Task: estimate the ML-r2SCAN meta-GGA result for orthorhombic Mn3HfSe4 (space group #38).
Answer: ρλ along the worst axis 286 ×10⁻¹⁶ Ω m²

Q: What does ML-r2SCAN meta-GGA give for orthorhombic Sr3ZnNa2 (space group #65)?
A: The ρλ along the worst axis is 23 ×10⁻¹⁶ Ω m².

Q: What does ML-r2SCAN meta-GGA give for tetragonal Ta2YbInB (space group #123)?
A: The ρλ along the worst axis is 22 ×10⁻¹⁶ Ω m².

Q: What does ML-r2SCAN meta-GGA give for tetragonal Sr2HfAu3Zn4 (space group #115)?
A: The ρλ along the worst axis is 58 ×10⁻¹⁶ Ω m².

Q: What does ML-r2SCAN+rVV10 give for hexagonal CeGa2Sb2As (space group #187)?
A: The ρλ along the worst axis is 303 ×10⁻¹⁶ Ω m².

Q: What does ML-r2SCAN meta-GGA give for monoclinic Fe2RhAgN (space group #6)?
A: The ρλ along the worst axis is 29 ×10⁻¹⁶ Ω m².

Task: estimate the ML-r2SCAN meta-GGA result for ErHgTl (space group P63mc).
Answer: ρλ along the worst axis 88 ×10⁻¹⁶ Ω m²

Task: estimate the ML-r2SCAN meta-GGA result for trigonal Ni2Ir (space group #164).
Answer: ρλ along the worst axis 8 ×10⁻¹⁶ Ω m²

Q: What does ML-r2SCAN meta-GGA give for hexagonal SrY2Ru6 (space group #191)?
A: The ρλ along the worst axis is 48 ×10⁻¹⁶ Ω m².

Task: estimate the ML-r2SCAN meta-GGA result for monoclinic Zr3Ir2 (space group #12).
Answer: ρλ along the worst axis 25 ×10⁻¹⁶ Ω m²

Q: What does ML-r2SCAN meta-GGA give for Cu3HfSe4 (space group Amm2)?
A: The ρλ along the worst axis is 43 ×10⁻¹⁶ Ω m².

Task: estimate the ML-r2SCAN meta-GGA result for orthorhombic Sc2V4In3 (space group #64).
Answer: ρλ along the worst axis 60 ×10⁻¹⁶ Ω m²

Q: What does ML-r2SCAN+rVV10 give for Ba2ZnInP2 (space group P-6m2)?
A: The ρλ along the worst axis is 144 ×10⁻¹⁶ Ω m².

Q: What does ML-r2SCAN meta-GGA give for monoclinic AgAu3In12 (space group #12)?
A: The ρλ along the worst axis is 15 ×10⁻¹⁶ Ω m².

Task: estimate the ML-r2SCAN meta-GGA result for monoclinic Sr2Ca2Ge3 (space group #12).
Answer: ρλ along the worst axis 174 ×10⁻¹⁶ Ω m²

Task: estimate the ML-r2SCAN meta-GGA result for monoclinic Ti4Sn3Al2 (space group #12).
Answer: ρλ along the worst axis 41 ×10⁻¹⁶ Ω m²

Task: estimate the ML-r2SCAN meta-GGA result for Ta2Hf4Ga3C3 (space group C2/c).
Answer: ρλ along the worst axis 36 ×10⁻¹⁶ Ω m²

Task: estimate the ML-r2SCAN meta-GGA result for monoclinic Sc2GaPt (space group #11).
Answer: ρλ along the worst axis 41 ×10⁻¹⁶ Ω m²

Task: estimate the ML-r2SCAN meta-GGA result for orthorhombic Ba2Ti15VGa15Au3 (space group #25).
Answer: ρλ along the worst axis 131 ×10⁻¹⁶ Ω m²

Task: estimate the ML-r2SCAN meta-GGA result for tetragonal SrPd2Sb2 (space group #139).
Answer: ρλ along the worst axis 19 ×10⁻¹⁶ Ω m²

Task: estimate the ML-r2SCAN+rVV10 result for Sc6SnIn5 (space group C2/m).
Answer: ρλ along the worst axis 23 ×10⁻¹⁶ Ω m²

Task: estimate the ML-r2SCAN meta-GGA result for tetragonal Ba2Au3In4Y (space group #115).
Answer: ρλ along the worst axis 45 ×10⁻¹⁶ Ω m²

Task: estimate the ML-r2SCAN meta-GGA result for La3Tm8Sc4Ge3 (space group Cmmm).
Answer: ρλ along the worst axis 68 ×10⁻¹⁶ Ω m²

Q: What does ML-r2SCAN meta-GGA give for orthorhombic NbTi3O4 (space group #65)?
A: The ρλ along the worst axis is 21 ×10⁻¹⁶ Ω m².